Machine-learning estimates, not calculations

Task: estimate the ML-estimated HSE06 result for a F_O-Cr_i pair in m-hafnium(IV) oxide (remark: shallow levels aren't counted).
Answer: donor level (+/0) above Ev 4.51 eV